Estimates for ideal, clean interfaces

Pt2Si3(10-10) on Ca(100)
functional: estimated r²SCAN+rVV10
W_sep: 2.57 J/m²

ZrSi(001) on TaSb2(10-1)
functional: estimated r²SCAN+rVV10
W_sep: 1.6 J/m²

Nb5B6(010) on CsBr(110)
functional: estimated r²SCAN+rVV10
remark: this method failed a lab check: work of separation
W_sep: 0.56 J/m²

Cmcm YGe3(010) on Pnma ZrGe(110)
functional: estimated r²SCAN+rVV10
W_sep: 2.37 J/m²

SrSb2O6(10-11) on Ta3N5(001)
functional: estimated r²SCAN+rVV10
W_sep: 2.26 J/m²

Pm-3m YAg(100) on I4/mcm Ta5Si3(211)
functional: estimated r²SCAN+rVV10
W_sep: 3.12 J/m²

Ru(0001) on Ta2O5(111) (B-type pentoxide structure)
functional: estimated r²SCAN+rVV10
remark: this method failed a lab check: a work of adhesion's change between two substrates
W_sep: 1.54 J/m²

CaTi2O4(001) on ZnCO3(10-14)
functional: estimated r²SCAN+rVV10
remark: this method failed a lab check: work of separation
W_sep: 1.7 J/m²

HoTl(100) on NiSi(001)
functional: estimated r²SCAN+rVV10
W_sep: 3.38 J/m²

Ta2Se(001) on trigonal SiO2(01-11)
functional: estimated r²SCAN+rVV10
remark: this method failed a lab check: work of separation
W_sep: 0.55 J/m²

Ga(010)–rock salt-type KBr(001) interface
functional: estimated r²SCAN+rVV10
remark: this method failed a lab check: a work of adhesion's change between two substrates
W_sep: 0.33 J/m²

YPt2(111) on NiSb2(101)
functional: estimated r²SCAN+rVV10
W_sep: 2.31 J/m²

SrSe(100) on MgF2(110)
functional: estimated r²SCAN+rVV10
W_sep: 0.49 J/m²

Pd7Se4(010) on Na2Te(110)
functional: estimated r²SCAN+rVV10
remark: this method failed a lab check: work of separation
W_sep: 1.09 J/m²

Im-3m Na(100) on P-3m1 SrZn2As2(10-11)
functional: estimated r²SCAN+rVV10
remark: this method failed a lab check: work of separation
W_sep: 0.53 J/m²

Rb2CaH4(001) on RbF(100)
functional: estimated r²SCAN+rVV10
W_sep: 0.16 J/m²